Surrogate-model predictions for known or invented materials

C40 tantalum digermanide (10$\bar{1}$0) deposited on fcc gold (111); ML-r2SCAN+rVV10; contact potential difference Φ(film) − Φ(substrate) -1.27 eV